ML estimates for materials that may not exist (not first-principles results).

1. HfIrCu intermetallic [Cmcm], (041) surface plane: ML-r2SCAN meta-GGA workfunction 3.9 eV
2. silicon calcium oxide glass (Ca/(Si+Ca) = 0.39): ML-r2SCAN+rVV10 (remark: a learned potential made the glass) mass density (ρ) 2.7 g cm⁻³
3. CuAuCrO5 (copper gold chromium oxide) [Cmmm]: ML-r2SCAN+U formation enthalpy -0.9 eV/atom
4. a-ZrO2/crystalline ScAlN2 interface: ML-r2SCAN meta-GGA (remark: a learned potential made the glass; this method failed a lab check) Φm,eff 3.7 eV